Estimated by a model fitted to DFT

Q: What does ML-r²SCAN give for diffusion of the Nb_Ga-v_Ga complex in zinc blende GaP (singly negative)?
A: The migration barrier is 2.2 eV.

Q: What does surrogate r²SCAN give for Sn interstitial migration in tetragonal ZrO2 (net charge 0)?
A: The migration barrier is 1.34 eV.

Q: What does ML-predicted r²SCAN give for diffusion of the Hf_Be-v_Be complex in wurtzite BeO (net charge 0)?
A: The migration barrier is 2.4 eV.

Task: estimate the estimated HSE result for diffusion of the Co_Si-v_Si complex in 4H-SiC (singly negative).
Answer: migration barrier 3.91 eV

Task: estimate the ML-HSE result for W interstitial migration in zinc blende ZnSe (doubly positive).
Answer: migration barrier 1.28 eV

Task: estimate the ML-estimated r²SCAN result for diffusion of the W_In-v_In complex in bixbyite In2O3 (doubly negative).
Answer: migration barrier 3.1 eV

Q: What does ML-estimated HSE give for Cr interstitial migration in diamond-cubic C (doubly positive)?
A: The migration barrier is 2.39 eV.

Q: What does surrogate r²SCAN give for As interstitial migration in monoclinic HfO2 (net charge +5)?
A: The migration barrier is 2.87 eV.

Task: estimate the estimated r²SCAN result for Ru interstitial migration in zinc blende ZnS (net charge 0).
Answer: migration barrier 1.01 eV

Task: estimate the surrogate r²SCAN result for Br interstitial migration in α-quartz SiO2 (singly positive).
Answer: migration barrier 0.56 eV

Q: What does estimated r²SCAN give for Nb migration by the vacancy mechanism in ZnTe in F-43m (zinc-blende, on Zn's site, paired with a vacancy of Zn, charge -1)?
A: The migration barrier is 1.48 eV.

Task: estimate the surrogate r²SCAN result for As interstitial migration in rock salt MgO (net charge +5).
Answer: migration barrier 3.17 eV

Task: estimate the ML-r²SCAN result for Zr migration by the interstitial mechanism in GaAs in F-43m (zinc-blende, charge +4).
Answer: migration barrier 2.19 eV

Task: estimate the surrogate HSE result for Cr migration by the interstitial mechanism in Al2O3 in R-3c (corundum, charge 0).
Answer: migration barrier 2.92 eV

Task: estimate the estimated HSE result for Co interstitial migration in bixbyite Sc2O3 (triply positive).
Answer: migration barrier 2.15 eV

Q: What does surrogate HSE give for Be migration by the interstitial mechanism in ZrSiO4 in I41/amd (zircon-type, charge +2)?
A: The migration barrier is 0.39 eV.

Q: What does surrogate HSE give for Mo interstitial migration in tetragonal SnO (doubly positive)?
A: The migration barrier is 1.04 eV.

Task: estimate the ML-predicted r²SCAN result for diffusion of the Sn_Ge-v_Ge complex in diamond-cubic Ge (net charge 0).
Answer: migration barrier 1.07 eV